All results below come from a machine-learned surrogate that estimates what the named method would give; none is a calculation or measurement. Some random noise has been added.

ML-estimated DFT-HSE06 predicts the binding energy (positive if they attract) (between neutral defects) for Co on Ge's site next to interstitial Au in diamond-cubic Ge (Fd-3m) to be 1.4 eV.
In the case of titanium-site zinc adjacent to titanium-site sodium in rutile O2Ti, the binding energy Eb (neutral defects, positive if bound) from ML-estimated DFT-HSE06 is about -1.1 eV.
For P on O's site next to interstitial Li in β-Ga2O3 (C2/m), the ML-estimated DFT-HSE06 E<sub>b</sub> (neutral defects, energy cost of separating the pair) is 1.2 eV.
Evaluating the pairing energy (> 0 is attractive) for neutral defects for a Pt–vacancy defect pair (Ptᵢ–V_Ge) in zinc-blende Si₀.₅Ge₀.₅ (#216, ordered alloy phase) with ML-estimated DFT-HSE06 gives 4.3 eV.
For a vacancy of N next to interstitial N in h-BN (P63/mmc), the ML-estimated DFT-HSE06 binding energy (positive if they attract) (between neutral defects) is 10.1 eV.
In ML-estimated r²SCAN+rVV10, the film-substrate work of separation (including relaxation, with the impurity remaining on the surface where it is more stable) associated with Sn (100) in contact with LiTaO3 (11-20) across an interface containing Mn at 2.5 atoms per nm² (remark: this method failed a lab check: a work of adhesion's change between two substrates) is 0.60 J/m^2.
For a substitutional cobalt impurity at the aluminum site neighboring a substitutional selenium impurity at the oxygen site in alpha-alumina (R-3c, #167), the association energy for neutral pair from neutral constituents (isolated defects minus complex) expected from ML-estimated DFT-HSE06 is about 1.5 eV.
For reference, the ML-estimated DFT-r2SCAN dopant segregation energy (best interface site relative to the semiconductor interior, negative if the interface is preferred) for the Mg_Si substitutional defect at the ZrC/Si (110) interface (remark: an idealized interface) is -3.1 eV.
[ML-estimated DFT-r2SCAN] The segregation energy (energy change on moving the dopant from inside the semiconductor to its most stable interface site) for the HfO1.22N0.52/SiGe (100) heterointerface hosting the Co_i defect (remark: an idealized interface; a learned potential made the glass) is -0.1 eV.
As for Pd on Si's site next to interstitial C in zinc-blende SiGe (F-43m, an ordered alloy), the binding energy E_b for neutral defects (isolated defects minus complex) with ML-estimated DFT-HSE06 comes out at 1.7 eV.
The ML-estimated DFT-HSE06 result for the binding energy for neutral pair from neutral constituents (positive means attraction) of a substitutional silicon impurity complexed with a substitutional aluminum impurity in diamond-cubic germanium (Fd-3m) is -0.1 eV.
Result for the Au (111)/KCl (001) stack with B at 12.0 atoms per nm² between the layers (remark: not checked against measurements), ML-estimated DFT-r2SCAN level, work of separation (relaxed separated slabs minus the joined interface, per unit area, with the impurity on its preferred side): 0.2 J/m^2.
We consider an extra F atom between lattice sites added to the vacancy-centred S2V cluster in diamond cubic Si (Fd-3m), for which the ML-estimated DFT-HSE06 trap binding energy (last interstitial only, all species neutral, positive if trapped) is about 2.95 eV.
Using ML-estimated DFT-r2SCAN, we find that the relaxed work of separation (cost per unit area of detaching the film, with the impurity on the more favourable face) for a film of K (110) on TiSi (001) with 8.5 atoms of S per square nanometre at the interface (remark: not checked against measurements) is 0.93 J/m^2.
What does ML-estimated DFT-HSE06 give for the binding energy (positive if they attract) (between neutral defects) of S in an interstitial position complexed with Mn in an interstitial position in rutile germania? 2.6 eV.
